Surrogate-model predictions for possibly hypothetical materials (not first-principles results)

Within ML-r2SCAN+U, KNiAsO₄ [Pnma, no. 62] is found to have a band gap pressure coefficient of 24 meV/GPa.
Ge₂S₃I₂ [P-3, no. 147] was studied in ML-r2SCAN+rVV10, where its band gap pressure coefficient equals -113 meV/GPa.
Within ML-DFT-r2SCAN, MnTi₂SbO₈ [Cmmm, no. 65] is found to have a band gap pressure coefficient of -13 meV/GPa.
Within ML-DFT-r2SCAN, Li₂ScRhF₉ [R3m, no. 160] is found to have a band gap pressure coefficient of -9 meV/GPa.
YCuMg₂S₄ [Cmcm, no. 63] was studied in ML-DFT-r2SCAN, where its band gap pressure coefficient equals -10 meV/GPa.
BaMgTaVGe4O15 [C2] was studied in ML-DFT-r2SCAN, where its band gap pressure coefficient equals 27 meV/GPa.
MnV₄CoBi₂O₁₅ [P222₁, no. 17] was studied in ML-r2SCAN+U, where its band gap pressure coefficient equals -41 meV/GPa.
Within ML-DFT-r2SCAN, YAgCr₂O₈ [I-4, no. 82] is found to have a band gap pressure coefficient of -22 meV/GPa.
Within ML-r2SCAN+rVV10, NaNdSe₂ [R-3m, no. 166] (remark: 4f levels left out) is found to have a band gap pressure coefficient of -66 meV/GPa.
Within ML-r2SCAN+U, MgIn₂GeO₆ [P-1, no. 2] is found to have a band gap pressure coefficient of 27 meV/GPa.
Ta₂CrCdFeP₂O₁₄ [P-1, no. 2] was studied in ML-r2SCAN+U, where its band gap pressure coefficient equals -25 meV/GPa.
Within ML-DFT-r2SCAN, PbF₄ [Cm, no. 8] is found to have a band gap pressure coefficient of -12 meV/GPa.
MgAlVO₄ [P4₁22, no. 91] was studied in ML-DFT-r2SCAN, where its band gap pressure coefficient equals -5 meV/GPa.
Within ML-DFT-r2SCAN, Ag5(TaO4)Te [P4/nmm] is found to have a band gap pressure coefficient of 16 meV/GPa.
Within ML-DFT-r2SCAN, Ra₄B₂SeN₄ [Cmce, no. 64] is found to have a band gap pressure coefficient of 42 meV/GPa.
Within ML-r2SCAN+U, Mg₁₄ZnVO₁₆ [Pmmm, no. 47] is found to have a band gap pressure coefficient of 37 meV/GPa.